# Output of a DFT surrogate (not simulated directly)

We ran ML-DFT (r2SCAN) on a Sc2GeTe(10-17) slab (space group R-3m) and found that its workfunction is 4.51 eV.
We ran ML-DFT (r2SCAN) on a NbErC2(11-20) slab (space group R-3m) and found that its workfunction is 3.31 eV.
When an Al4ZnNi(01-18) slab (space group R-3m) is calculated with ML-DFT (r2SCAN), the workfunction is 4.39 eV.
When a CdRhTb4(110) slab (space group F-43m) is calculated with ML-DFT (r2SCAN), the workfunction is 3.22 eV.